Machine-learning estimates, not calculations

α2-Ti3Al(10-10)/anti-ThCr2Si2-type Gd2BiO2(101) junction; ML-estimated r²SCAN+rVV10; work of separation: 2.6 J/m²
tetragonal Pt3Ge(101)/orthorhombic IrSi(010) junction; ML-estimated r²SCAN+rVV10; work of separation: 3.4 J/m²
rhombohedral InBO3(10-14)/monoclinic HfZrO4(001) [ferroelectric hafnia (100)] junction; ML-estimated r²SCAN+rVV10; work of separation: 1.4 J/m²
orthorhombic RuB2(110)/monoclinic La2Si2O7(011) junction; ML-estimated r²SCAN+rVV10 (remark: this method failed a lab check: work of separation); work of separation: 1 J/m²
tetragonal Ta2Se(001)/orthorhombic Pt2Ge3(001) junction; ML-estimated r²SCAN+rVV10; work of separation: 0.8 J/m²
hexagonal SrAg5(0001)/tetragonal TiAlN2(001) [rock salt (100)] junction; ML-estimated r²SCAN+rVV10; work of separation: 1.6 J/m²
fcc Ag(110)/tetragonal TaAs(101) junction; ML-estimated r²SCAN+rVV10; work of separation: 1.9 J/m²
fcc Al(110)/tetragonal CuInSe2(110) junction; ML-estimated r²SCAN+rVV10 (remark: this method failed a lab check: work of separation); work of separation: 1 J/m²
Au(001)/PbWO4(101) interface; ML-estimated r²SCAN+rVV10 (remark: this method failed a lab check: a work of adhesion's change between two substrates); work of separation: 0.5 J/m²
α-V3S(110)/orthorhombic BaPd(010) junction; ML-estimated r²SCAN+rVV10; work of separation: 1.1 J/m²
hexagonal NbAu2(10-10)/cubic ScPd3(100) junction; ML-estimated r²SCAN+rVV10; work of separation: 4.6 J/m²
cubic HfW2(110)/orthorhombic CsO(010) junction; ML-estimated r²SCAN+rVV10 (remark: this method failed a lab check: work of separation); work of separation: 2.2 J/m²
rhombohedral MgPdF6(01-12)/rhombohedral CaCN2(01-12) junction; ML-estimated r²SCAN+rVV10; work of separation: 0.8 J/m²
α-MoB(001)/tetragonal Ta2Ni(211) junction; ML-estimated r²SCAN+rVV10; work of separation: 5.4 J/m²
Pm-3n W(100) on F-43m BeS(110); ML-estimated r²SCAN+rVV10 (remark: this method failed a lab check: work of separation); work of separation: 2 J/m²
P6/mmm YCo5(0001) on R-3m GeSb2Te4(0001); ML-estimated r²SCAN+rVV10 (remark: this method failed a lab check: work of separation); work of separation: 1.6 J/m²